Formula  Space group  Functional  Phonon free energy at 50 K [meV/atom]
Ge1 O3 Si1  C2/m, No. 12  ML-r²SCAN  84.7
InLaCO  R-3m  ML-r²SCAN  47.3
Zn3MoO6  P-421m  ML-r²SCAN  63.3
Cd1 P2 Sr2  Cmc2₁, No. 36  ML-r²SCAN  28.2
Br17 Fe3 N1 W2  P4̄m2, No. 115  ML-r2SCAN+U+rVV10  26.1
As1 Mn1 Pd1  P4/nmm, No. 129  ML-r²SCAN  23.6
Hf1 K1 P1 S4  P2₁/c, No. 14  ML-r²SCAN  40.4
GdGaO₃ (gadolinium orthogallate)  R3̄c, No. 167  ML-r²SCAN  60.1
Cr6 Ga1 Si1  Pm3̄, No. 200  ML-r²SCAN  43.0
Co2 F2 O3 Te1  Pnma, No. 62  ML-r2SCAN+U  56.8
ordered Ba₀.₅Ca₀.₅AgP  P4/mmm, No. 123  ML-r2SCAN+rVV10  25.4
S6 Ti2 Zr1  C2/m, No. 12  ML-r2SCAN+rVV10  42.1
Sr5Sc8Zn4O21  I4/m  ML-r²SCAN  59.3
Lu2 S5 Sn1  R3̄, No. 148  ML-r²SCAN  34.8
Mg5 Mn3 Ni2 O10  I4̄2d, No. 122  ML-r2SCAN+U  64.7
Mg1 Ni2 Sb2 Zr1  I4̄2d, No. 122  ML-r²SCAN  33.2